Estimates from a network trained on simulations for real and hypothetical materials (not calculations):

When Ag5Sb3Al2Se9S [#5] is calculated with ML-r²SCAN, the formation energy is -0.40 eV/atom.

We ran ML-r2SCAN+rVV10 with HSE06 band edges on cubic barium sulfide (100) covered by cubic barium fluoride (110), coincidence cell 2 and found that its valence band offset of BaF2 with respect to BaS is -4.43 eV.

When NaTa3O8 [#14] is calculated with ML-r2SCAN, quasi-harmonic to first order, the α_V/3 at 300 K (r2SCAN) is 6.6 10⁻⁶/K.

We ran ML-r2SCAN+rVV10 on Au2O(TeO3)2 [#32] (temperature: 300 K) and found that its lattice thermal conductivity κ_l in the absence of isotopic disorder is 3.6 W m⁻¹ K⁻¹.

When Zr3TiRuRh2 [#189] is calculated with ML-r²SCAN, the estimated band gap is 0.00 eV.

When a substitutional neodymium impurity at the cadmium site (NdCd) in Cd2GeSiAs4 [#82] is calculated with ML-HSE06 (remark: further charges may be stable; 4f levels left out), the (+/0) defect level above the top of the valence band is 0.99 eV.

We ran ML-r²SCAN on Zn3Cu4Si8Ag2Au [C222] and found that its shear modulus G is 44.4 GPa.

When W18Te82 glass (at.%) is calculated with ML-r²SCAN (remark: a learned potential made the glass), the static relative permittivity is 25.8.

We ran ML-r2SCAN+rVV10 with HSE06 band edges on tantalum nitride (10-10) [P-6m2] on tetragonal copper gallium telluride (110) (remark: this method failed a lab check) and found that its n-type SBH is 0.93 eV.

When amorphous Al51Ir36Se13 oxide is calculated with ML-r²SCAN (remark: a learned potential made the glass), the static relative permittivity is 10.4.

We ran ML-RPBE on the (112) surface of MoMn2SiC [Cmcm] and found that its RPBE adsorption energy of C is 1.90 eV.

When the KxNa1−xTaO3 (x = 0.5)/NaTaxSb1−xO3 (x = 0.5) heterojunction (substrate: SrTiO3(001)) is calculated with an ML model of a dielectric-dependent hybrid+SOC (remark: this method failed a lab check), the conduction band offset of NaTa0.5Sb0.5O3 with respect to K0.5Na0.5TaO3 is 0.92 eV.

We ran ML-r²SCAN on a neutral molybdenum vacancy defect (VMo) in P12MoO33 [#5] (Mo-rich) and found that its defect formation enthalpy ΔH_f is 13.48 eV.

When Hf5Nb [#65] is calculated with ML-r²SCAN, the formation energy is 0.11 eV/atom.

When Ga5Ge9Se68S18 glass (at.%) is calculated with an ML model of a learned potential, the dens. is 3.74 g/cm³.

When amorphous Ni91Y9 oxide is calculated with ML-r2SCAN with HSE06's shift (remark: a learned potential made the glass; this method failed a lab check), the estimated Tauc gap is 3.90 eV.

When 1L tin monoxide contacted by hafnium ditelluride is calculated with ML-r2SCAN+rVV10, the rigid work of separation is 0.20 J/m^2.

We ran ML-r²SCAN on a LuGa2(001) slab [#74] and found that its WF is 3.33 eV.

When Co2GaB [#38] is calculated with ML-r²SCAN, the bulk elastic modulus is 208 GPa.

When Zn2FeO2(BO3) [#55] is calculated with ML-r2SCAN+U, the hole effective mass is 2.36 m₀.

We ran ML-HSE06 on a K2Ta2NbCu7Se4S8(011) slab [#3] (from the bulk band edges) and found that its IP is 5.19 eV.

We ran ML-r²SCAN on Li2Ti4Sc2Au7 [#166] and found that its shear modulus G is 37.2 GPa.

We ran ML-r2SCAN+rVV10 on Pm-3m PrCd(110) on P212121 Ag2CO3(001) (remark: this method failed a lab check) and found that its work of separation is 2.68 J/m^2.

When an arsenic vacancy defect (VAs) in SrLaAsSe [#160] is calculated with ML-r2SCAN+rVV10 with HSE06 band edges (remark: further charges may be stable), the (+/0) defect level above the top of the valence band is 1.36 eV.